{"formula": "Zn6Cu6Ni13Pt6", "sg": "P-4m2", "xc": "ML-r2SCAN", "unscreened free-carrier plasma energy ħω_p [eV]": 4.49}
{"formula": "SrNi2Ga2", "sg": "Pm-3m, #221", "xc": "ML-r2SCAN", "unscreened free-carrier plasma energy ħω_p [eV]": 4.33}
{"formula": "V2Mo3B2", "sg": "Cmmm", "xc": "ML-r2SCAN", "unscreened free-carrier plasma energy ħω_p [eV]": 4.83}
{"formula": "K4P3", "sg": "Pnma, #62", "xc": "ML-r2SCAN", "unscreened free-carrier plasma energy ħω_p [eV]": 1.20}
{"formula": "Ni5RhSe8", "sg": "F-43m, #216", "xc": "ML-r2SCAN", "unscreened free-carrier plasma energy ħω_p [eV]": 2.92}
{"formula": "La3CuPt6Au2", "sg": "I-42d, #122", "xc": "ML-r2SCAN", "unscreened free-carrier plasma energy ħω_p [eV]": 2.74}
{"formula": "Zr2AuAg", "sg": "P4mm", "xc": "ML-r2SCAN", "unscreened free-carrier plasma energy ħω_p [eV]": 4.38}
{"formula": "MnPtZnGa", "sg": "F-43m", "xc": "ML-r2SCAN", "unscreened free-carrier plasma energy ħω_p [eV]": 6.40}
{"formula": "La2BiGa7", "sg": "P4mm, #99", "xc": "ML-r2SCAN", "unscreened free-carrier plasma energy ħω_p [eV]": 4.34}
{"formula": "La2Ir4Ga3Au", "sg": "Pm", "xc": "ML-r2SCAN", "unscreened free-carrier plasma energy ħω_p [eV]": 3.19}
{"formula": "YSc4Ca", "sg": "P4/mmm, #123", "xc": "ML-r2SCAN", "unscreened free-carrier plasma energy ħω_p [eV]": 2.28}
{"formula": "Y4CoOs3", "sg": "P4/mmm", "xc": "ML-r2SCAN", "unscreened free-carrier plasma energy ħω_p [eV]": 4.89}